Estimated by a model fitted to DFT

- cubic NiAl(110)/hexagonal Ta5N6(0001) interface: surrogate r²SCAN+rVV10 work of separation W_sep 2.6 J/m²
- rhombohedral KYS2(10-14)/cubic CrN(100) interface: surrogate r²SCAN+rVV10 work of separation W_sep 0.8 J/m²
- tetragonal AgLaOS(001)/orthorhombic In4Se3(010) interface: surrogate r²SCAN+rVV10 work of separation W_sep 0.7 J/m²
- hexagonal MoSe2(0001)/cubic PbS(110) interface: surrogate r²SCAN+rVV10 work of separation W_sep 0.4 J/m²